Properties predicted by machine learning for materials that may not exist (not first-principles results):

We ran ML-r2SCAN+rVV10 on LaIn$_{11}$N$_{12}$ in Cmc2$_{1}$, no. 36 and found that its r2SCAN-BTE orientationally averaged lattice thermal conductivity at 300 K in the isotopically pure limit is 34 W/(m K).
We ran ML-r2SCAN on BaSr$_{2}$Th$_{3}$O$_{9}$ in P$\bar{1}$, no. 2 and found that its r2SCAN-BTE orientationally averaged lattice thermal conductivity at 300 K in the isotopically pure limit is 2.45 W/(m K).
When Be$_{2}$B$_{2}$Se$_{5}$ in Cmc2$_{1}$, no. 36 (temperature: 300) is calculated with ML-r2SCAN, the r2SCAN-BTE orientationally averaged lattice thermal conductivity at 300 K in the isotopically pure limit is 28.5 W/(m K).
We ran ML-r2SCAN+rVV10 on ordered CdTe$_{0.25}$Se$_{0.75}$ in R3m, no. 160 (at 300 K) and found that its lattice contribution to thermal conductivity in the isotopically pure limit is 3.5 W/(m K).